Surrogate-model predictions

{"formula": "cubic cerium dioxide", "case": "Vac_O–Vac_O center", "xc": "ML-HSE06", "pair binding energy for neutral pair from neutral constituents (> 0 is attractive) [eV]": 0.15}
{"formula": "HfO2", "sg": "Pca21", "case": "Ti migration by the interstitial mechanism, polar orthorhombic, charge 0", "xc": "ML-estimated HSE06", "migration barrier [eV]": 2.33}
{"formula": "diamond cubic silicon", "case": "Cu_i–K_i center", "xc": "surrogate HSE06", "pair binding energy for (Cu_i-K_i)^{•} formed from Cu_i^{×} + K_i^{•} (> 0 is attractive) [eV]": 0.19}
{"formula": "wurtzite aluminum nitride", "case": "Hf_Al–Al_i center", "xc": "surrogate HSE06", "pair binding energy for (Hf_Al-Al_i)^{•} formed from Hf_Al^{×} + Al_i^{•} (> 0 is attractive) [eV]": 1.36}
{"formula": "bixbyite In2O3", "sg": "Ia-3", "case": "Y on In's site next to interstitial C", "xc": "ML-HSE06", "remark": "shallow levels aren't counted", "charge-state transition level (+/2+) referenced to the VBM [eV]": 2.37}
{"formula": "monoclinic zirconium dioxide", "sg": "P21/c", "case": "Be_Zr–Nb_Zr center", "xc": "ML-predicted HSE06", "pair binding energy for (Be_Zr-Nb_Zr)′′′ formed from Be_Zr′′ + Nb_Zr′ (> 0 is attractive) [eV]": -0.18}
{"formula": "ZB indium(III) phosphide", "case": "Mo_In–C_i center", "xc": "estimated HSE06", "remark": "shallow levels aren't counted", "charge-state transition level (−/0) under the CBM [eV]": 0.12}
{"formula": "sinoite (disilicon dinitride oxide)", "case": "O_N–Vac_O center", "xc": "surrogate HSE06", "pair binding energy for (O_N-Vac_O)^{•} formed from O_N^{•} + Vac_O^{×} (> 0 is attractive) [eV]": 0.31}
{"formula": "zinc-blende gallium(III) phosphide", "case": "diffusion of interstitial vanadium, q=+1", "xc": "ML-HSE06", "migration barrier [eV]": 1.01}
{"formula": "theta-aluminum oxide", "sg": "C2/m", "case": "Br_O–Hf_Al center", "xc": "ML-HSE06", "pair binding energy for EF at midgap (> 0 is attractive) [eV]": -0.57}
{"formula": "cubic yttria", "case": "Ge_Y–Mn_i center", "xc": "surrogate HSE06", "pair binding energy for (Ge_Y-Mn_i)′′ formed from Ge_Y′ + Mn_i′ (> 0 is attractive) [eV]": 1.34}
{"formula": "hexagonal lanthana", "case": "migration of the P_O–Vac_O pair, q=+1", "xc": "ML-predicted r2SCAN", "migration barrier [eV]": 1.51}